amorphous Sb13As13Si3Se71; ML-r2SCAN+D3 (remark: a learned potential made the glass); formation energy per atom (ΔEf) -0.07 eV atom⁻¹
amorphous Ge19Sb8Te59Se14; ML-r2SCAN+D3 (remark: a learned potential made the glass); formation energy per atom (ΔEf) 0.01 eV atom⁻¹
amorphous Mg73Ti21Si6 oxide; ML-r²SCAN (remark: a learned potential made the glass); formation energy per atom (ΔEf) -2.92 eV atom⁻¹
amorphous Y73Si27 oxide; ML-r²SCAN (remark: a learned potential made the glass); formation energy per atom (ΔEf) -3.47 eV atom⁻¹
a-Al0.56Si0.44O1.294N0.284; ML-r²SCAN (remark: a learned potential made the glass); formation energy per atom (ΔEf) -2.63 eV atom⁻¹
a-Sb14Te53Se33; ML-r2SCAN+D3 (remark: a learned potential made the glass); formation energy per atom (ΔEf) 0.03 eV atom⁻¹
a-Ge7Si17Se76; ML-r2SCAN+D3 (remark: a learned potential made the glass); formation energy per atom (ΔEf) -0.23 eV atom⁻¹
a-Si0.75Ti0.15Sr0.1O1.093N0.538; ML-r²SCAN (remark: a learned potential made the glass); formation energy per atom (ΔEf) -2.31 eV atom⁻¹
a-Ga50As50 (at.%); ML-r2SCAN+D3 (remark: a learned potential made the glass); formation energy per atom (ΔEf) -0.45 eV atom⁻¹
a-Ga14Sb10Te46Se30; ML-r2SCAN+D3 (remark: a learned potential made the glass); formation energy per atom (ΔEf) -0.16 eV atom⁻¹
a-(SiO2)0.802(Al2O3)0.114(Sc2O3)0.084; ML-r²SCAN (remark: a learned potential made the glass); formation energy per atom (ΔEf) -3.04 eV atom⁻¹
amorphous As41Ge13Te42Se4; ML-r2SCAN+D3 (remark: a learned potential made the glass); formation energy per atom (ΔEf) 0.09 eV atom⁻¹
a-Ge17Sb57Te26; ML-r2SCAN+D3 (remark: a learned potential made the glass); formation energy per atom (ΔEf) 0.03 eV atom⁻¹
a-(SiO2)0.942(Al2O3)0.058; ML-r²SCAN (remark: a learned potential made the glass); formation energy per atom (ΔEf) -2.92 eV atom⁻¹
a-As11Sb7Te6Se76; ML-r2SCAN+D3 (remark: a learned potential made the glass); formation energy per atom (ΔEf) 0.03 eV atom⁻¹
a-Al9Ge27Te56Se8; ML-r2SCAN+D3 (remark: a learned potential made the glass); formation energy per atom (ΔEf) -0.07 eV atom⁻¹
amorphous Y53Si35Al12 oxide; ML-r²SCAN (remark: a learned potential made the glass); formation energy per atom (ΔEf) -3.43 eV atom⁻¹
amorphous Sr53Si29Sc18 oxide; ML-r²SCAN (remark: a learned potential made the glass); formation energy per atom (ΔEf) -3.27 eV atom⁻¹
amorphous As29Sb27S44; ML-r2SCAN+D3 (remark: a learned potential made the glass); formation energy per atom (ΔEf) -0.07 eV atom⁻¹
amorphous As18Sb14S68; ML-r2SCAN+D3 (remark: a learned potential made the glass); formation energy per atom (ΔEf) -0.07 eV atom⁻¹
a-As23Te26Se51; ML-r2SCAN+D3 (remark: a learned potential made the glass); formation energy per atom (ΔEf) 0.03 eV atom⁻¹
amorphous Y53Mg34Si8Ti5 oxide; ML-r²SCAN (remark: a learned potential made the glass); formation energy per atom (ΔEf) -3.35 eV atom⁻¹
a-Ge31Si11Te47Se11; ML-r2SCAN+D3 (remark: a learned potential made the glass); formation energy per atom (ΔEf) 0.01 eV atom⁻¹
a-(Y2O3)0.63(SiO2)0.319(Sc2O3)0.05; ML-r²SCAN (remark: a learned potential made the glass); formation energy per atom (ΔEf) -3.47 eV atom⁻¹
a-(MgO)0.925(Ta2O5)0.075; ML-r²SCAN (remark: a learned potential made the glass); formation energy per atom (ΔEf) -2.82 eV atom⁻¹
a-Si0.5La0.47Sc0.03O1.006N0.496; ML-r²SCAN (remark: a learned potential made the glass); formation energy per atom (ΔEf) -2.70 eV atom⁻¹
a-(SiO2)0.551(Al2O3)0.275(Y2O3)0.174; ML-r²SCAN (remark: a learned potential made the glass); formation energy per atom (ΔEf) -3.22 eV atom⁻¹
a-Ge21As29S50; ML-r2SCAN+D3 (remark: a learned potential made the glass); formation energy per atom (ΔEf) -0.13 eV atom⁻¹
amorphous SiO₂-TiO₂ (molar ratio 96:4); ML-r²SCAN (remark: a learned potential made the glass); formation energy per atom (ΔEf) -2.92 eV atom⁻¹
amorphous Al48Mg44Ta8 oxide; ML-r²SCAN (remark: a learned potential made the glass); formation energy per atom (ΔEf) -3.01 eV atom⁻¹
a-Ga10As5Te6S79; ML-r2SCAN+D3 (remark: a learned potential made the glass); formation energy per atom (ΔEf) -0.10 eV atom⁻¹
amorphous Si83Sr17 oxynitride with 24% N; ML-r²SCAN (remark: a learned potential made the glass); formation energy per atom (ΔEf) -2.48 eV atom⁻¹